Mg5Be2Te3Se4 [C2/m] by ML-r2SCAN+rVV10 => bulk modulus 54 GPa